Formula  Method  Remark  Schottky barrier height for electrons [eV]
Ti(0001) contact to 1L MoSe2  ML-r²SCAN+rVV10 with HSE06 band edges  this method failed a lab check  0.78